Estimated by a model fitted to DFT

tetragonal AgYTe2(001) grown on trigonal SiO2(10-11) by ML-estimated r2SCAN+rVV10 → ideal work of separation 1.5 J/m²
tetragonal La2BiO2(101) grown on rhombohedral Y2C(0001) by ML-estimated r2SCAN+rVV10 → ideal work of separation 1.8 J/m²
P31c Si3N4(10-10) on Pnma CaTiO3(001) by ML-estimated r2SCAN+rVV10 → ideal work of separation 3.3 J/m²
cubic Y2C3(100) grown on orthorhombic Sr2Sn(001) by ML-estimated r2SCAN+rVV10 (remark: this method failed a lab check: work of separation) → ideal work of separation 1.1 J/m²